Machine-learning estimates, not calculations

crystal, functional, remark, result
Y5Si3(10-10)/Zr5Al3C(10-11), ML-predicted r2SCAN+rVV10, -, work of separation per unit area 2.7 J m-2
P6/mmm ScB2(11-20) on Fd-3m LuRh2(111), ML-predicted r2SCAN+rVV10, -, work of separation per unit area 4.29 J m-2
ZrTe3(10-1)/HgPo(110), ML-predicted r2SCAN+rVV10, -, work of separation per unit area 0.71 J m-2
Re(0001)/NbSe2(0001), ML-predicted r2SCAN+rVV10, -, work of separation per unit area 1.97 J m-2
LaCd(100)/K(111), ML-predicted r2SCAN+rVV10, -, work of separation per unit area 0.72 J m-2
Pd7Se4(010)/Ba2OTe(001), ML-predicted r2SCAN+rVV10, this method failed a lab check: work of separation, work of separation per unit area 1.01 J m-2
V2AlC(10-10)/Pa(110), ML-predicted r2SCAN+rVV10, -, work of separation per unit area 3.13 J m-2
PdTe2(0001)/MgF2(101), ML-predicted r2SCAN+rVV10, this method failed a lab check: work of separation, work of separation per unit area 0.23 J m-2
TbHg(100)/Ta2Ni(110), ML-predicted r2SCAN+rVV10, -, work of separation per unit area 3.73 J m-2
Pm-3m YAg(100) on Fd-3m Si(100), ML-predicted r2SCAN+rVV10, this method failed a lab check: work of separation, work of separation per unit area 2.71 J m-2
Mo2B(101)/Ti5Si3(10-11), ML-predicted r2SCAN+rVV10, -, work of separation per unit area 5.11 J m-2
Tm(0001)/IrSi(101), ML-predicted r2SCAN+rVV10, -, work of separation per unit area 4.02 J m-2
F-43m InP(110) on P-4m2 InGaP2(100) [zincblende (110)], ML-predicted r2SCAN+rVV10, -, work of separation per unit area 1.85 J m-2
TiAl(101)/rhombohedral Al2O3(11-23), ML-predicted r2SCAN+rVV10, this method failed a lab check: work of separation, work of separation per unit area 2.08 J m-2
Ag(110)/Co2Si(001), ML-predicted r2SCAN+rVV10, -, work of separation per unit area 2.33 J m-2
Sc2Te3(001)/SrHfO3(001), ML-predicted r2SCAN+rVV10, -, work of separation per unit area 1.48 J m-2
AgMg(110) deposited on ilmenite-type MgTiO3(0001), ML-predicted r2SCAN+rVV10, this method failed a lab check: a work of adhesion's change between two substrates, interface separation energy 1.14 J m-2
P-3m1 PtSe2(0001) on P63mc ZnO(0001)A, ML-predicted r2SCAN+rVV10, this method failed a lab check: work of separation, work of separation per unit area 0.67 J m-2
Tc(10-10)/SiC2N4(110), ML-predicted r2SCAN+rVV10, this method failed a lab check: work of separation, work of separation per unit area 0.81 J m-2
Pb(111) deposited on C40-type VSi2(0001), ML-predicted r2SCAN+rVV10, "this method has passed no lab check, and failed one on pairs that react", interface separation energy 1.42 J m-2
Ag(110)/HfRu(110), ML-predicted r2SCAN+rVV10, -, work of separation per unit area 2.95 J m-2
NdSb(100)/RuB2(001), ML-predicted r2SCAN+rVV10, -, work of separation per unit area 2.63 J m-2
I-4 Ti3Ge(101) on P-62m TaN(10-10), ML-predicted r2SCAN+rVV10, -, work of separation per unit area 4.97 J m-2
Cr3C(010)/PbSb2O6(11-20), ML-predicted r2SCAN+rVV10, this method failed a lab check: work of separation, work of separation per unit area 4.15 J m-2